{"compound": "Ca2PaN3", "space_group": "Cmcm", "method": "ML-HSE", "predicted smallest direct band-gap energy Eg,dir [eV]": 2.01}
{"compound": "LiPbCl3", "space_group": "C2/m", "method": "ML-r2SCAN+U+rVV10", "predicted smallest direct band-gap energy Eg,dir [eV]": 4.01}
{"compound": "BaSrZnO3", "space_group": "Cmcm", "method": "ML-HSE", "predicted smallest direct band-gap energy Eg,dir [eV]": 4.09}
{"compound": "Rb2ZrTeO6", "space_group": "Fm-3m", "method": "ML-r²SCAN", "predicted smallest direct band-gap energy Eg,dir [eV]": 2.98}
{"compound": "CaSb3O(PO4)3", "space_group": "P2_1/m", "method": "ML-HSE", "predicted smallest direct band-gap energy Eg,dir [eV]": 3.20}
{"compound": "TcInGaF6", "space_group": "P312", "method": "ML-HSE", "predicted smallest direct band-gap energy Eg,dir [eV]": 3.54}
{"compound": "NaSnF5", "space_group": "C2/c", "method": "ML-HSE", "predicted smallest direct band-gap energy Eg,dir [eV]": 7.05}
{"compound": "CrCl3·6H2O", "space_group": "R-3c", "method": "ML-r2SCAN+U", "predicted smallest direct band-gap energy Eg,dir [eV]": 3.83}
{"compound": "Ra2PbThO6", "space_group": "R-3", "method": "ML-r²SCAN", "predicted smallest direct band-gap energy Eg,dir [eV]": 2.98}
{"compound": "HfGeSe4", "space_group": "P1", "method": "ML-r2SCAN+rVV10", "predicted smallest direct band-gap energy Eg,dir [eV]": 1.03}
{"compound": "AsPS3", "space_group": "I4/mmm", "method": "ML-HSE", "predicted smallest direct band-gap energy Eg,dir [eV]": 2.70}
{"compound": "CsKBa3H2S2O3", "space_group": "P-1", "method": "ML-r2SCAN+rVV10", "predicted smallest direct band-gap energy Eg,dir [eV]": 3.35}
{"compound": "Ac2Cd3H2I10", "space_group": "P-1", "method": "ML-r2SCAN+rVV10", "predicted smallest direct band-gap energy Eg,dir [eV]": 3.18}
{"compound": "S12H16IrN2O8", "space_group": "C2/m", "method": "ML-HSE", "predicted smallest direct band-gap energy Eg,dir [eV]": 1.64}
{"compound": "Ge5Si3", "space_group": "P-43m", "method": "ML-HSE", "predicted smallest direct band-gap energy Eg,dir [eV]": 1.07}
{"compound": "Cs3ClBr2", "space_group": "P-3m1", "method": "ML-r2SCAN+rVV10", "predicted smallest direct band-gap energy Eg,dir [eV]": 5.02}